{"formula": "K3CdPu2O9", "sg": "Cm", "xc": "ML-r²SCAN+U", "electronic permittivity": 4.62}
{"formula": "Ni2TePd3O12", "sg": "C2", "xc": "ML-HSE06", "electronic permittivity": 8.1}
{"formula": "Ba3Ta5O14N", "sg": "Pc", "xc": "ML-HSE06, on the structure from r²SCANh", "electronic permittivity in HSE06": 4.61}
{"formula": "LiAl7O2N6", "sg": "C2/c", "xc": "ML-PBEsol+U", "electronic permittivity": 4.00}
{"formula": "Sn2MnLi4Se7", "sg": "R3", "xc": "ML-r²SCAN", "electronic permittivity by r2SCAN": 5.39}
{"formula": "BaAs2Se4", "sg": "Cc", "xc": "ML-r²SCAN", "electronic permittivity": 7.47}
{"formula": "BaCaAs2", "sg": "P21212", "xc": "ML-HSE06", "electronic permittivity": 8.7}
{"formula": "GaGeI", "sg": "Cmcm", "xc": "ML-r²SCAN", "electronic permittivity by r2SCAN": 9.4}
{"formula": "ScSrO2F", "sg": "Cmcm", "xc": "ML-r²SCAN", "electronic permittivity": 3.31}
{"formula": "TaCrNiO6", "sg": "P42nm", "xc": "ML-r²SCAN+U and HSE06", "electronic permittivity": 8.6}
{"formula": "Sr4OI6", "sg": "P63mc", "xc": "ML-HSE06", "electronic permittivity": 3.86}
{"formula": "WSc2Ba3O9", "sg": "Cmc21", "xc": "ML-r²SCANh", "electronic permittivity": 4.24}
{"formula": "EuCuScSeS2", "sg": "I-4m2", "xc": "ML-HSE06", "electronic permittivity": 7.38}
{"formula": "CoF4", "sg": "P21/c", "xc": "ML-HSE06", "electronic permittivity": 2.93}
{"formula": "CaCu2Ge6WO15", "sg": "P-1", "xc": "ML-r²SCAN", "electronic permittivity": 4.08}
{"formula": "KCrTe2O6", "sg": "R3", "xc": "ML-HSE06", "electronic permittivity": 3.78}